Crystal & Symmetry & Case & Method & Remark & Result \\
\hline
1:2 ordered perovskite barium magnesium tantalum oxide & - & $\mathrm{Mo_{Ta}}$ & ML-r²SCAN with HSE06 band edges & further charges may be stable & transition level above valence band (+1/0) 3.36 eV \\
Au$_5$Cs$_8$H & No. 147 & (11$\bar{2}$0) facet & ML-r²SCAN & - & surface energy 0.16 J/m2 \\
C$_9$H$_7$BrO$_4$Zn & No. 15 & $\mathrm{V_{H}}$ & ML-r²SCAN+rVV10 with HSE06 band edges & further charges may be stable & transition level above valence band (+1/0) 2.08 eV \\
glassy Si$_{0.67}$La$_{0.19}$Al$_{0.14}$O$_{1.29}$N$_{0.36}$ & - & - & ML-r²SCAN & a learned potential made the glass & static dielectric constant 9.4 \\